Machine-learning estimates, not calculations

1. C in Fd3̄m, Cl_C–Cᵢ center: ML-estimated HSE06 hybrid DFT (remark: shallow levels aren't counted) (0/-1) level's depth below the conduction band minimum 1.36 eV
2. CuAu-I ordered InGaAs₂, Mo_Ga–Si_Ga center, alloy in an ordered configuration: surrogate HSE06 hybrid DFT pairing energy (positive = bound) for Mo_Ga (q = +1) + Si_Ga (q = +1) ⇌ (Mo_Ga-Si_Ga) (q = +2) -0.27 eV